These calculated values have been blurred a little, so none is exact

Task: estimate the approximate HSE06 result for the first-neighbour pair formed by the Si-on-Hf substitution and Ta on the Hf sublattice in ferroelectric orthorhombic HfO2 (remark: some electrons of Si_Hf–Ta_Hf(-6) may be the host's own; Si_Hf–Ta_Hf(-6) may not be converged; some electrons of Si_Hf–Ta_Hf(-7) may be the host's own; Si_Hf–Ta_Hf(-7) may not be converged; the host may rearrange around Si_Hf–Ta_Hf(-6)).
Answer: location of ε(-6/-7) above the valence band edge 6.41 eV

Q: What does approximate HSE06 give for N substituting for O beside Al on the La site in hexagonal La2O3 (remark: the host may rearrange around Al_La–N_O(+7); Al_La–N_O(+7) may not be converged; the host may rearrange around N_O(+7); N_O(+7) may not be converged)?
A: The complex binding energy for total charge +7 is 1.92 eV.

Task: estimate the approximate HSE06 result for B on C's site next to Mg on Si's site in 4H-SiC (remark: B_C–Mg_Si can rearrange into a lower defect).
Answer: energy of the -2/-3 transition above the valence band top 3.2 eV

Task: estimate the approximate HSE06 result for a nearest-neighbor pair of Mg in place of one Ga atom and C substituting for O in beta-Ga2O3 (C2/m) (remark: the host may rearrange around C_O–Mg_Ga(+3)).
Answer: binding energy (attraction positive) for C_O(+4) + Mg_Ga(-1) → C_O–Mg_Ga(+3) 1.03 eV

Q: What does approximate HSE06 give for Be on Ga's site next to In on Ga's site in zinc-blende GaAs?
A: The binding energy, neutral complex from neutral partners is 0.3 eV.

Task: estimate the approximate HSE06 result for As on the N site paired with C substituting for N in wurtzite GaN.
Answer: 0/-1 level, VBM-referenced 1.25 eV

Q: What does approximate HSE06 give for the nearest-neighbour pair of interstitial F and a single Al atom replacing Si in α-quartz SiO2 (remark: Al_Si–F_i(0) can rearrange into a lower defect; Al_Si–F_i can rearrange into a lower defect; F_i can rearrange into a lower defect)?
A: The fixed-charge binding energy (q = 0) is 1.7 eV.

Q: What does approximate HSE06 give for the nearest-neighbour configuration of H at an interstitial site and the Zr-on-Al substitution in corundum (Al2O3)?
A: The charge transition level (0/-1) below the conduction band minimum is 1.13 eV.